- melt-quenched amorphous hafnium calcium oxide (Ca/(Hf+Ca) = 0.48): ML-DFT (r2SCAN) (remark: a learned potential made the glass) ε(0) 16